Yb3Si5 on GaN(10-10); ML-r2SCAN with HSE06 band edges (remark: this method failed a lab check); ΦBn 0.8 eV
film of vanadium aluminum carbide on O-terminated diamond(100); ML-r2SCAN with HSE06 band edges (remark: this method failed a lab check); ΦBn 3.4 eV
film of zirconium diboride on gallium nitride (000-1); ML-r2SCAN with HSE06 band edges (remark: this method failed a lab check); ΦBn -0.1 eV
film of Au3Cu on cadmium selenide (0001); ML-r2SCAN with HSE06 band edges (remark: this method failed a lab check); ΦBn 0.2 eV
film of erbium dihydride on AlGaSb2(001); ML-r2SCAN with HSE06 band edges (remark: this method failed a lab check; 4f levels left out); ΦBn 0.2 eV
Ta2B on 6H-SiC(0001); ML-r2SCAN with HSE06 band edges (remark: this method failed a lab check); ΦBn 0.8 eV
VPd3 on GaN(0001); ML-r2SCAN with HSE06 band edges (remark: this method failed a lab check); ΦBn 1.1 eV
film of VRh on CdZnTe2(001); ML-r2SCAN with HSE06 band edges (remark: this method failed a lab check); ΦBn 0.8 eV
film of Hf5Si3 on silicon(110), with segregated Pd; ML-r2SCAN with HSE06 band edges (remark: this method failed a lab check); ΦBn 0.5 eV
film of AuPb2 on zinc oxide (10-10); ML-r2SCAN with HSE06 band edges (remark: this method failed a lab check); ΦBn 0.0 eV
film of ScNiGa2 on aluminum nitride (000-1); ML-r2SCAN with HSE06 band edges (remark: this method failed a lab check); ΦBn 2.0 eV
film of ZrPt3 on aluminum nitride (10-10); ML-r2SCAN with HSE06 band edges (remark: this method failed a lab check); ΦBn 3.0 eV
film of indium triphosphide on boron phosphide (001); ML-r2SCAN with HSE06 band edges (remark: this method failed a lab check); ΦBn 0.9 eV
film of Er5Si3 on CdZnTe2(001); ML-r2SCAN with HSE06 band edges (remark: this method failed a lab check; 4f levels left out); ΦBn 0.3 eV
film of tungsten disilicide on zinc oxide (000-1); ML-r2SCAN with HSE06 band edges (remark: this method failed a lab check); ΦBn 0.0 eV
film of ScCu on AlGaN2(10-10); ML-r2SCAN with HSE06 band edges (remark: this method failed a lab check); ΦBn 1.5 eV
film of tetraberyllium boride on aluminum nitride (0001); ML-r2SCAN with HSE06 band edges (remark: this method failed a lab check); ΦBn 2.6 eV
film of YPt2 on gallium nitride (000-1); ML-r2SCAN with HSE06 band edges (remark: this method failed a lab check); ΦBn 0.3 eV
film of Ta2AlC on 4H-SiC(0001); ML-r2SCAN with HSE06 band edges (remark: this method failed a lab check); ΦBn 0.2 eV
film of MoAl5 on cadmium sulfide (000-1); ML-r2SCAN with HSE06 band edges (remark: this method failed a lab check); ΦBn 0.1 eV
ScGa on c-BN(001); ML-r2SCAN with HSE06 band edges (remark: this method failed a lab check); ΦBn 3.2 eV
film of IrGa on AlGaN2(0001); ML-r2SCAN with HSE06 band edges (remark: this method failed a lab check); ΦBn 1.7 eV
Ta2Co on AlN(10-10); ML-r2SCAN with HSE06 band edges (remark: this method failed a lab check); ΦBn 2.6 eV
Pd2Ga on c-BN(001); ML-r2SCAN with HSE06 band edges (remark: this method failed a lab check); ΦBn 3.4 eV
film of Cr3Ga on Ga2AsP(001); ML-r2SCAN with HSE06 band edges (remark: this method failed a lab check); ΦBn 1.1 eV
film of iridium monosilicide on zinc oxide (000-1); ML-r2SCAN with HSE06 band edges (remark: this method failed a lab check); ΦBn 0.2 eV
film of Pt3Te4 on β-Ga2O3(-201); ML-r2SCAN with HSE06 band edges (remark: this method failed a lab check); ΦBn 1.5 eV
film of iron germanide on c-BN(001); ML-r2SCAN with HSE06 band edges (remark: this method failed a lab check); ΦBn 3.2 eV
film of pentaniobium trisilicide on β-Ga2O3(001); ML-r2SCAN with HSE06 band edges (remark: this method failed a lab check); ΦBn 0.3 eV
film of TiCr2 on aluminum antimonide (001); ML-r2SCAN with HSE06 band edges (remark: this method failed a lab check); ΦBn 1.0 eV
film of ErPt2 on c-BN(001); ML-r2SCAN with HSE06 band edges (remark: this method failed a lab check; 4f levels left out); ΦBn 3.8 eV
TaRh3 on N-terminated diamond(001); ML-r2SCAN with HSE06 band edges (remark: this method failed a lab check); ΦBn 3.3 eV